Surrogate-model predictions

compound & method & remark & work of separation (WoS) [J/m²] \\
\hline
P3121 Se(10-10) on C2/m MgV2O6(001) & ML-predicted r2SCAN+rVV10 & - & 0.26 \\
In(110)/TiC(100) interface & ML-predicted r2SCAN+rVV10 & - & 1.61 \\
P-3m1 Sb2Te(0001) on R-3m KSmS2(0001) & ML-predicted r2SCAN+rVV10 & this method failed a lab check: work of separation & 0.21 \\
NbBO$_{4}$(110)/GaF$_{3}$(11-20) interface & ML-predicted r2SCAN+rVV10 & - & 1.59 \\